Machine-learning estimates, not calculations

SiGe, ordered as zinc blende (the real alloy is random), complex of the F_i defect and Sb on the Si sublattice at nearest-neighbour separation | ML-HSE06 | association energy for Sb_Si(+1) + F_i(-1) → Sb_Si–F_i(0): 0.41 eV
alpha-quartz SiO2 [P3221], complex of a single Br atom replacing O and the Li interstitial at nearest-neighbour separation | ML-predicted HSE06 | binding energy of the complex formed via Br_O(-1) + Li_i(+1) → Br_O–Li_i(0): 1.85 eV
WSe2 [P63/mmc], +1 state of Cu on interstitial sites, bulk 2H | surrogate HSE06 | migration barrier: 0.57 eV
ZnTe [F-43m], 0 state of vacancy-mediated Se_Te (V_Te partner), zinc-blende | estimated r2SCAN | kinetic barrier to long-range diffusion: 2.06 eV